| formula | space group | case | method | surface energy γ [J/m²] |
|---|---|---|---|---|
| HfZrCo(111) | C2/m, No. 12 | - | ML-r2SCAN | 1.95 |
| Ba5As2O2 | Cc | (010) surface | ML-r2SCAN | 0.54 |